Rough figures, taken from calculations and perturbed at random

approximate HSE06 gives the +1 state of Cl on the O site paired with a O vacancy in α-Al2O3 (remark: At the highest saddle the closed shell isn't the lowest electronic state) a migration barrier (within the (0 0 1) plane) of 5.09 eV.